However they are worded, all statements below give machine-learned estimates of the named method's results, not calculations or measurements. Some random noise has been added.

The table lists the ML-predicted r²SCAN relaxed work of separation (impurity left on the energetically preferred surface) for Au(001) on VC(001) with O at 1/3 monolayer coverage where the two meet (remark: not checked against measurements) as 0.5 J/m².
Q: What is the ML-predicted HSE binding energy of the complex (positive if bound) for neutral pair from neutral constituents for substitutional nitrogen on the arsenic site complexed with substitutional zinc on the boron site in cubic BAs (#216)? A: 1.4 eV.
Note that the ML-predicted HSE binding energy of the complex for neutral pair from neutral constituents (positive if bound) for arsenic substituting for oxygen adjacent to antimony substituting for oxygen in quartz-type GeO2 is about 0.7 eV.
Note on Be on Ge's site next to interstitial C in zinc-blende SiGe (F-43m, an ordered alloy): binding energy (positive if they attract) (between neutral defects) with ML-predicted HSE is 2.6 eV.
The ML-predicted r²SCAN result for the segregation energy per atom (most stable interface position minus a position inside the semiconductor) of one Pt atom in an interstitial position at the interface of NiGe on Si(001) (remark: an idealized interface) is -2.4 eV.
This section concerns substitutional Se on the Si site in the interfacial region of B0.9Hf0.1O1.55/Si(001) (remark: an idealized interface; a learned potential made the glass), whose segregation energy (final minus initial energy as the dopant leaves the semiconductor interior for the best interface site) in ML-predicted r²SCAN is -0.03 eV.
Evaluating the interfacial dopant segregation energy for an interface between Sn0.6Zn0.4O1.6 and Si(001) containing the Li interstitial (remark: an idealized interface; a learned potential made the glass) with ML-predicted r²SCAN gives -2.4 eV.
We report the ML-predicted r²SCAN+rVV10 relaxed work of separation for Ni(111) on N-ended Ta2N(-12-11) with 13.7 atoms of O per square nanometre trapped beneath the film (remark: this method has passed no lab check, and failed one on pairs that react) as 0.7 J/m².
Result for HfC(001) coated with W(110), with 2.3e14 H atoms per square centimetre at the boundary (remark: not checked against measurements), ML-predicted r²SCAN level, film-substrate work of separation (including relaxation, with the impurity remaining on the surface where it is more stable): 2.84 J/m².
What does ML-predicted r²SCAN give for the energy of segregation (dopant at the optimal interface site minus dopant in the semiconductor) of an extra Mo atom between lattice sites sitting between the TaV2 film and the Si(110) surface (remark: an idealized interface)? about -3.3 eV.
Here the relaxed interfacial work of separation for the interface between Al(111) and TaB(111) containing H at a dose of 1.2e15 cm^-2 (remark: not checked against measurements) is given by ML-predicted r²SCAN as 1.2 J/m².
Checked the ML-predicted r²SCAN interface segregation energy (referenced to the dopant inside the semiconductor, negative if the best interface site attracts it) for interstitial Pd in the interfacial region of Zr2Si (relaxed from COD 2310931)/Si(111) (remark: an idealized interface) and got -1.6 eV.
Within the ML-predicted r²SCAN+rVV10 approximation, the relaxed work of adhesion for RuAl(110) on YF3(111) with 11.8 atoms/nm² of C between them (remark: this method failed a lab check: a work of adhesion's change between two substrates) takes the value 0.6 J/m².
The predicted relaxed adhesion energy (work per area to split the interface, minimized over which surface keeps the impurity) for the W(110)/N-ended tungsten carbide-type TaN(10-12) junction incorporating F at a coverage of 0.75 ML (remark: this method has passed no lab check, and failed one on pairs that react), using ML-predicted r²SCAN+rVV10, is 0.9 J/m².
Question: For a Ru<sub>Ge</sub>-v<sub>Si</sub> pair in zinc-blende SiGe (ordered arrangement of the alloy atoms), what is the binding energy E<sub>b</sub> (energy cost of separating the pair) for neutral pair from neutral constituents in ML-predicted HSE? Answer: about 2.04 eV.
The ML-predicted r²SCAN segregation energy per atom (most stable interface position minus a position inside the semiconductor) for one B atom in place of a host Si atom at the Ca (fcc)/Si(110) interface (remark: an idealized interface) is about -0.47 eV.
Within the ML-predicted r²SCAN approximation, the best-site segregation energy for Zr0.9Al0.1O1.95 on Si(001) with a single Pd interstitial at the interface (remark: an idealized interface; a learned potential made the glass) takes the value -0.16 eV.
For the complex formed when an interstitial B atom joins a vacancy decorated with one C on adjacent substitutional sites in diamond-cubic germanium (Fd-3m), we find the ML-predicted HSE interstitial trapping energy (energy before capture minus energy after, neutral charge states throughout) to be 5.0 eV.
